Estimates, from a fitted model

# ML-estimated band gap [eV]; ML-estimated Debye characteristic temperature [K]
CdMg2Hg2Te5, 1.24 154
Fe2Se2O7, 2.45 337
Al1.95Cu0.08S2.92, 3.30 459
NaLiTa4O11, 4.19 402
ZnCd0.2Hg1.8S3, 1.47 205
(NH4)2CuBr4, 2.21 205
Sc4.5Au0.5As4Te, 0.37 299
BiOBr0.99Cl0.01, 2.78 167
InSb0.58P0.42, 0.42 232
B4C2Cl6N6Os, 2.77 208
RbTbTe0.1S1.9, 3.35 259
SrY0.2Er1.8O4, 5.45 403
RbFeCr4O8, 1.89 496
Cd0.72Zn0.28Se, 1.89 202
AlRb(WO4)2, 4.76 297
Er3Cr0.75Fe0.25S6, 1.30 292
Na4ZrO4 (#14), 4.26 441
Ga0.9Al0.1N, 3.55 638
Cs4Zr4SiSe12, 1.43 168
Sr2ZnP2, 1.68 314
EuMg4V2BN8, 1.93 544
TlMgN3O6, 2.96 268
CuGaSe1.82Te0.18, 1.54 261
Ca2GeS4, 2.96 313
Al2Ca4CsInP6, 1.84 327
KBa(BH4)3 (#33), 6.68 290
Sn0.2Ge0.8O2, 4.28 661
Cu6SbS5Br, 1.36 249
SmOF, 6.10 395
Na3PO3Se, 4.25 354
Fe2Hf2O7, 2.05 479